Crystal	Theory	Remark	Result
Mg(10-10) contact to 1L ZrS2	ML-r²SCAN+rVV10 with HSE06 band edges	this method failed a lab check	electron barrier 0.33 eV
TiN(001)/ZrSiO4(101) (zircon structure) interface	ML-r²SCAN+rVV10	this method failed a lab check	work of separation 1.24 J/m²
cubic KCl(100) on a tetragonal CuInS2(101) substrate	ML-r²SCAN+rVV10 with HSE06 band edges	-	valence offset (film less substrate) -2.46 eV
tetragonal Ba2PbO4(110) on a cubic SrTe(100) substrate	ML-r²SCAN+rVV10 with HSE06 band edges	-	valence offset (film less substrate) -1.80 eV